# Learned estimates of DFT results for known or invented materials (not first-principles results)

[ML-r2SCAN meta-GGA] Sc₂Co₅GeB₂ (P4/mbm): charge-current spin polarization Pj = 44 %